Estimated by a model fitted to DFT

Within surrogate r2SCAN+rVV10, orthorhombic LaInO<sub>3</sub>(110) grown on orthorhombic MgNb<sub>2</sub>O<sub>6</sub>(100) is found to have a work of separation (WoS) of 1.77 J/m².

Within surrogate r2SCAN+rVV10, cubic V<sub>3</sub>Sb(110) grown on orthorhombic Ba<sub>2</sub>ZnBi<sub>2</sub>(010) (remark: this method failed a lab check: work of separation) is found to have a work of separation (WoS) of 1.71 J/m².

Within surrogate r2SCAN+rVV10, Mo(110) on SiC(10−10) (4H structure) (remark: this method failed its lab check) is found to have an interfacial cleavage energy of 3.85 J/m².

Within surrogate r2SCAN+rVV10, the B-terminated aluminium diboride-structured ZrB<sub>2</sub>(0001)–Ni(111) interface (remark: this method has passed no lab check, and failed one on pairs that react) is found to have an interfacial cleavage energy of 5.42 J/m².

the monazite-structured LaPO<sub>4</sub>(001)–V(110) interface was studied in surrogate r2SCAN+rVV10 (remark: this method failed a lab check: a work of adhesion's change between two substrates), where its interfacial cleavage energy equals 1.36 J/m².

cubic LaS(100) grown on tetragonal YPO<sub>4</sub>(110) was studied in surrogate r2SCAN+rVV10 (remark: this method failed a lab check: work of separation), where its work of separation (WoS) equals 0.82 J/m².

Within surrogate r2SCAN+rVV10, cubic PrHg(111) grown on cubic TbMg(111) is found to have a work of separation (WoS) of 2.52 J/m².

R-3m Y2C(10-14) on F-43m CuCl(110) was studied in surrogate r2SCAN+rVV10 (remark: this method failed a lab check: work of separation), where its work of separation (WoS) equals 2.03 J/m².

Within surrogate r2SCAN+rVV10, orthorhombic Ti<sub>6</sub>Ge<sub>5</sub>(110) grown on hexagonal CdS(11-20) (remark: this method failed a lab check: work of separation) is found to have a work of separation (WoS) of 1.77 J/m².

hexagonal NbGe<sub>2</sub>(0001) grown on tetragonal Ta<sub>2</sub>Si(112) was studied in surrogate r2SCAN+rVV10, where its work of separation (WoS) equals 3.8 J/m².

orthorhombic BaCu<sub>4</sub>S<sub>3</sub>(011) grown on orthorhombic GeSe(100) was studied in surrogate r2SCAN+rVV10, where its work of separation (WoS) equals 0.48 J/m².

Within surrogate r2SCAN+rVV10, Pm-3m PdCu3(111) on Fm-3m Pb(100) is found to have a work of separation (WoS) of 1.94 J/m².

cubic FeCo(110) grown on cubic SrTl(111) was studied in surrogate r2SCAN+rVV10, where its work of separation (WoS) equals 2.08 J/m².

Within surrogate r2SCAN+rVV10, cubic Pd(100) grown on cubic KF(100) (remark: this method failed a lab check: work of separation) is found to have a work of separation (WoS) of 0.44 J/m².

Within surrogate r2SCAN+rVV10, monoclinic HgCdO<sub>2</sub>(11-1) grown on cubic KBr(110) is found to have a work of separation (WoS) of 0.66 J/m².

Pm-3m ThRh3(110) on I41/amd Mg2NF(001) was studied in surrogate r2SCAN+rVV10 (remark: this method failed a lab check: work of separation), where its work of separation (WoS) equals 2.13 J/m².